| formula | functional | energy per unit interface area [J m-2] |
|---|---|---|
| Rh on ZnO(0001) | ML-r2SCAN | 2.00 |
| zirconium monogermanide contact on Ga2AsP(001) | ML-r2SCAN | 0.43 |